# Output of a DFT surrogate

| Formula | Method | Remark | Result |
|---|---|---|---|
| a-La–Sb–B–Se (41 at.% La, 33 at.% Sb, 14 at.% B and 12 at.% Se) | ML-r2SCAN+rVV10 | a learned potential made the glass | formation energy -1.0 eV atom⁻¹ |
| a-Si-Al-Sc-Y-O-N (cation ratio Si:Al:Sc:Y = 73:18:6:3, N/(N+O) = 0.06) | ML-r2SCAN | a learned potential made the glass | estimated band gap including tail states 4.0 eV |